Machine-learning estimates, not calculations

We ran ML-r2SCAN+rVV10 on a cubic PtAl(111)/antiperovskite Ti₃InN(111) stack and found that its work of separation is 3.8 J/m². When Pm-3m Sc3InN(100) on P-6m2 TaN(10-10) is calculated with ML-r2SCAN+rVV10, the work of separation is 2.93 J/m². We ran ML-r2SCAN+rVV10 on an antifluorite Rh₂P(111)/cubic V₃Ge(111) stack and found that its work of separation is 4.19 J/m². We ran ML-r2SCAN+rVV10 on a rhombohedral GeTe(112̄0)/orthorhombic Ag₂O₃(010) stack and found that its work of separation is 3.06 J/m². When a hexagonal TaB₂(101̄1)/tetragonal Ti₅Se₄(100) stack is calculated with ML-r2SCAN+rVV10, the work of separation is 0.82 J/m². We ran ML-r2SCAN+rVV10 on a film of Rh(111) on TaB(111) (CrB structure) (remark: this method has passed no lab check, and failed one on pairs that react) and found that its work of separation is 5.3 J/m². When a cubic LaRu₂(110)/D022 NbGa₃(001) stack is calculated with ML-r2SCAN+rVV10, the work of separation is 3.39 J/m². We ran ML-r2SCAN+rVV10 on a body-centered tetragonal In(001)/cubic antiperovskite Ca₃PN(100) stack (remark: this method failed a lab check: work of separation) and found that its work of separation is 1.15 J/m². When a tetragonal NbAs(103)/rhombohedral TlErS₂(0001) stack is calculated with ML-r2SCAN+rVV10 (remark: this method failed a lab check: work of separation), the work of separation is 0.38 J/m². We ran ML-r2SCAN+rVV10 on P41212 TeO2(100) on Pnma Ca2Ge(001) and found that its work of separation is 2.6 J/m². We ran ML-r2SCAN+rVV10 on Ca(111) on V2C(110) (ζ-Fe2N structure) (remark: this method has passed no lab check, and failed one on pairs that react) and found that its work of separation is 2.27 J/m². We ran ML-r2SCAN+rVV10 on a rock-salt GdSb(100)/WC-type MoP(101̄1) stack and found that its work of separation is 2.67 J/m². When a hexagonal Ru(0001)/rutile CoF₂(100) stack is calculated with ML-r2SCAN+rVV10 (remark: this method failed a lab check: work of separation), the work of separation is 0.95 J/m². We ran ML-r2SCAN+rVV10 on a L21 Co₂FeAl(100)/cubic Rb₂S(111) stack (remark: this method failed a lab check: work of separation) and found that its work of separation is 0.25 J/m². When a hexagonal TiB₂(0001)/rhombohedral LaCuO₃(112̄0) stack is calculated with ML-r2SCAN+rVV10, the work of separation is 7.41 J/m². When an orthorhombic IrSi(101)/cubic ZnSe(110) stack is calculated with ML-r2SCAN+rVV10 (remark: this method failed a lab check: work of separation), the work of separation is 0.86 J/m². We ran ML-r2SCAN+rVV10 on a hexagonal LaCu₂(101̄1)/monoclinic Nb₆C₅(110) stack and found that its work of separation is 2.9 J/m². We ran ML-r2SCAN+rVV10 on P63/mmc Ti2GaN(0001) on Cmcm VB(010) and found that its work of separation is 5.85 J/m². When a tetragonal Cr₅B₃(101)/rhombohedral Ti₅Al₂C₃(0001) stack is calculated with ML-r2SCAN+rVV10, the work of separation is 5.23 J/m². We ran ML-r2SCAN+rVV10 on a tetragonal Ba₄As₂O(001)/cubic BaF₂(111) stack and found that its work of separation is 0.35 J/m². We ran ML-r2SCAN+rVV10 on a cubic MgAg(111)/CsCl-type HoHg(111) stack and found that its work of separation is 2.12 J/m². We ran ML-r2SCAN+rVV10 on an orthorhombic Y₄C₅(010)/trigonal Co₂AlSi₂(112̄0) stack and found that its work of separation is 2.74 J/m². When a trigonal Sb₂Te(0001)/cubic SrTl(111) stack is calculated with ML-r2SCAN+rVV10, the work of separation is 0.97 J/m². When Na(110) on W5Si3(101) (W5Si3 structure) is calculated with ML-r2SCAN+rVV10 (remark: this method has passed no lab check, and failed one on pairs that react), the work of separation is 1.5 J/m².